Estimates, from a fitted model

For each compound: ML-estimated lattice thermal conductivity [W/(m K)]; ML-estimated thermal conductivity k [W/(m K)]; ML-estimated Debye temperature [K]; ML-estimated energy of formation [eV per atom]; ML-estimated melting point [kelvins]
EuAg4P2 | 1.0 11 196 -0.40 1100
Sc3Te2Si | 6.2 18 310 -1.24 2000
Eu2BaSb2 | 1.3 1.5 182 -1.30 1700
Sr0.564Ca0.376Fe4Bi12.08 | 0.79 1.7 161 -0.02 810
Be3Te2Ag2SnSe4 | 1.5 0.9 228 -0.47 1100
Ge2PbYb | 1.9 18 189 -0.46 1000
ScSb3Te5.76Mo0.24 | 0.75 1.0 182 -0.42 1000
Ce4O7S | 4.0 3.1 386 -3.47 2300